HoAlS [Pnma] / ML-DFT (r2SCAN) / vibrational free energy at 200 K 17.8 meV per atom
Ca10SnGeP4 [P1] / ML-DFT (r2SCAN) / vibrational free energy at 200 K 8.6 meV per atom
Ba4Au3Mg20 [Pm-3n] / ML-DFT (r2SCAN) / vibrational free energy at 200 K -0.5 meV per atom
Ba2CdCuGa2F14 [C2/c] / ML-DFT (r2SCAN) / vibrational free energy at 200 K 31.0 meV per atom
Li4SrNiSi2O8 [Pbcm] / ML-DFT (r2SCAN) / vibrational free energy at 200 K 75.8 meV per atom
CuTa2O6 [C2/m] / ML-DFT (r2SCAN) / vibrational free energy at 200 K 57.9 meV per atom
ordered Hg0.25Cd0.75S [P-43m] / ML-r2SCAN+rVV10 / vibrational free energy at 200 K -1.1 meV per atom
Cu3TeS4 [P-43m] / ML-DFT (r2SCAN) / vibrational free energy at 200 K 7.3 meV per atom
BaCrSeO6 [C2] / ML-DFT (r2SCAN) / vibrational free energy at 200 K 61.0 meV per atom
Ni2P5O15 [P2/c] / ML-r2SCAN+U / vibrational free energy at 200 K 86.0 meV per atom
KHg4Ga5Se6S6 [P1] / ML-r2SCAN+rVV10 / vibrational free energy at 200 K -2.0 meV per atom
RbTlSn2P4 [I-4] / ML-r2SCAN+rVV10 / vibrational free energy at 200 K 3.8 meV per atom
GaP2 [R3m] / ML-r2SCAN+rVV10 / vibrational free energy at 200 K 32.7 meV per atom
CsSrPS4 [Pnma] / ML-r2SCAN+rVV10 / vibrational free energy at 200 K 13.2 meV per atom
LiLaGeO4 [P4/nmm] / ML-DFT (r2SCAN) / vibrational free energy at 200 K 57.2 meV per atom
LaGeOsPt2C [I4/mmm] / ML-DFT (r2SCAN) / vibrational free energy at 200 K 8.9 meV per atom
Ag2Au3 [P4/m] / ML-DFT (r2SCAN) / vibrational free energy at 200 K -26.4 meV per atom
Ca2Bi2O2S3 [C2/m] / ML-DFT (r2SCAN) / vibrational free energy at 200 K 15.8 meV per atom
Ca2(PO4)(OH) [P-1] / ML-DFT (r2SCAN) / vibrational free energy at 200 K 96.0 meV per atom
Th3(V2O7)2 [P21/c] / ML-DFT (r2SCAN) / vibrational free energy at 200 K 56.0 meV per atom
Ca2Zn2FeO5 [P3m1] / ML-r2SCAN+U / vibrational free energy at 200 K 43.3 meV per atom
Na2Ge(OH)6 [P21/c] / ML-DFT (r2SCAN) / vibrational free energy at 200 K 157.3 meV per atom
Sr3LiInO6 [R-3c] / ML-DFT (r2SCAN) / vibrational free energy at 200 K 34.3 meV per atom
Fe3Al4 [C2/m] / ML-DFT (r2SCAN) / vibrational free energy at 200 K 36.2 meV per atom
Sc3MgO [Pm-3m] / ML-DFT (r2SCAN) / vibrational free energy at 200 K 32.2 meV per atom
AgB3Au2S6 [P-1] / ML-r2SCAN+rVV10 / vibrational free energy at 200 K 37.9 meV per atom
RaMnCoO6 [P312] / ML-r2SCAN+U / vibrational free energy at 200 K 60.4 meV per atom
La2FeSn2Mo [C2] / ML-DFT (r2SCAN) / vibrational free energy at 200 K -9.3 meV per atom
Ag2GeCl6 [P21/c] / ML-DFT (r2SCAN) / vibrational free energy at 200 K -4.5 meV per atom
pyroxene LiGe2VO6 / ML-r2SCAN+U / vibrational free energy at 200 K 67.1 meV per atom
RbSb2Cl7 [P-1] / ML-r2SCAN+rVV10 / vibrational free energy at 200 K -11.5 meV per atom
ZnMn2(PO4)2·H2O [P21/c] / ML-r2SCAN+U / vibrational free energy at 200 K 101.8 meV per atom